- Ca2SiO4 (space group I4/mmm), Fe on Ca's site: ML-r²SCAN with HSE06 band edges (remark: further charges may be stable) acceptor ionization energy (-/0) 4.6 eV
- double perovskite strontium yttrium tantalate, Ti(Ta) center: ML-HSE06 hybrid DFT (remark: further charges may be stable) acceptor ionization energy (-/0) 1.1 eV
- scandium oxychloride (ScOCl) (space group Pmmn), Mg(Sc) center: ML-DD-RSH-CAM (remark: further charges may be stable) acceptor ionization energy (-/0) 1.9 eV
- GaSe (space group R3m), Pt on Se's site: ML-r²SCAN+rVV10 with HSE06 band edges (remark: further charges may be stable) acceptor ionization energy (-/0) 0.8 eV